* Al6Cu2Mo2O15 [C2/m]: ML-r²SCAN predicted band gap 0.17 eV
* ThCr2Si2-type NdCo2P2: ML-r²SCAN bulk modulus 128 GPa